{"formula": "La₁₅HfMg₁₁In₃Pt₆", "sg": "P1, no. 1", "xc": "ML-r²SCAN", "sunlight absorbed by an opaque piece [%]": 38.9}
{"formula": "Y4SbBi2Se", "sg": "P2/m", "xc": "ML-r²SCAN+rVV10", "sunlight absorbed by an opaque piece [%]": 62.0}
{"formula": "Ca₆Au₂Zn", "sg": "Fmmm, no. 69", "xc": "ML-r²SCAN+rVV10", "sunlight absorbed by an opaque piece [%]": 28.4}
{"formula": "MgTc₂Ir₉", "sg": "P4/mmm, no. 123", "xc": "ML-r²SCAN", "sunlight absorbed by an opaque piece [%]": 27.3}
{"formula": "SrEu3Sn8Sb8", "sg": "P21/m", "xc": "ML-r²SCAN+rVV10", "sunlight absorbed by an opaque piece [%]": 46.9}
{"formula": "BaSbPt₁₂", "sg": "Fm-3m, no. 225", "xc": "ML-r²SCAN", "sunlight absorbed by an opaque piece [%]": 33.7}
{"formula": "Ta₂Ru₃Cu₃", "sg": "Pmmm, no. 47", "xc": "ML-r²SCAN", "sunlight absorbed by an opaque piece [%]": 39.1}
{"formula": "Sr₂LaGa₄Sn₃", "sg": "P-4m2, no. 115", "xc": "ML-r²SCAN", "sunlight absorbed by an opaque piece [%]": 41.0}